Machine-learned estimates follow: all values approximate what the named method would give, and none is a calculation or measurement. Some random noise has been added.

Within estimated r2SCAN, the solute segregation energy (energy with the dopant at its preferred interface site less that with it in the semiconductor) for an interstitial C atom at the interface between VP4 and SiGe(001) (remark: an idealized interface) comes to -2.81 eV.
Q: What is the estimated r2SCAN energy of segregation (dopant at the optimal interface site minus dopant in the semiconductor) for the Ga-on-Si substitution sitting between the VCoSi film and the Si(111) surface (remark: an idealized interface)? A: -1.07 eV.
In estimated r2SCAN, the bulk-to-interface transfer energy (dopant energy at the best interface site minus that in the semiconductor) associated with an interstitial C atom at the boundary between Si(001) and a film of amorphous Al2Mg2O5 (remark: an idealized interface; a learned potential made the glass) is about -1.0 eV.
Property: segregation energy (dopant energy at the best interface site minus that inside the semiconductor); system: an interface between ZrSi2 and SiGe(110) containing the Mo interstitial (remark: an idealized interface); estimated r2SCAN value: -1.8 eV.
Turning to the Mn_i defect at the interface that SiGe(110) forms with PtSi (remark: an idealized interface), the estimated r2SCAN segregation energy per dopant atom amounts to -1.8 eV.
The estimated r2SCAN value of the energy of segregation (dopant at the optimal interface site minus dopant in the semiconductor) for Se substituting for Si at an interface site in the Re/Si(111) stack (remark: an idealized interface) is -2.2 eV.
The estimated r2SCAN functional places the segregation energy per atom (most stable interface position minus a position inside the semiconductor) for a single Mg atom replacing Si at the interface of ScNiGa2 (relaxed from COD 1522446) on Si(001) (remark: an idealized interface) at -2.6 eV.
For substitutional Ge at the amorphous Si0.9Ge0.1O2/Si(001) interface (remark: an idealized interface; a learned potential made the glass), the estimated r2SCAN dopant segregation energy (best interface site relative to the semiconductor interior, negative if the interface is preferred) is 0.3 eV.
In estimated r2SCAN, the segregation energy associated with C on the Si sublattice at the plane of contact between amorphous Si0.7Ge0.3O2 and Si(001) (remark: an idealized interface; a learned potential made the glass) is -1.0 eV.
Method: estimated r2SCAN; property: dopant segregation energy (best interface site relative to the semiconductor interior, negative if the interface is preferred); structure: a substitutional B atom at the interface that Si(001) forms with TaAl3 (remark: an idealized interface); value: -0.9 eV.
In the case of a single Fe interstitial at the Ti3Pt5 (relaxed from COD 1522192)/Si(110) interface (remark: an idealized interface), the best-site segregation energy from estimated r2SCAN is -2.2 eV.
The estimated r2SCAN prediction for the interface segregation energy (referenced to the dopant inside the semiconductor, negative if the best interface site attracts it) of Fe at an interstitial site where Cr meets Si(001) (remark: an idealized interface) is about -2.44 eV.
With the estimated r2SCAN functional, the interface segregation energy for an interstitial Hf atom at the interface of SiGe(110) with an overlayer of Zr2Si (remark: an idealized interface) works out to -2.4 eV.
In the case of an extra Ag atom between lattice sites at an interface site in the LaZn/Si(001) stack (remark: an idealized interface), the interfacial segregation energy from estimated r2SCAN is -2.56 eV.
The solute segregation energy (energy with the dopant at its preferred interface site less that with it in the semiconductor) obtained with estimated r2SCAN for Nb at an interstitial site located at the Si(111)/V3Pd (relaxed from COD 1523039) boundary (remark: an idealized interface) is -3.16 eV.
The estimated r2SCAN result for the bulk-to-interface transfer energy (dopant energy at the best interface site minus that in the semiconductor) of a single Se atom replacing Si placed at the Ta5Si3-on-Si(111) interface (remark: an idealized interface) is -1.9 eV.
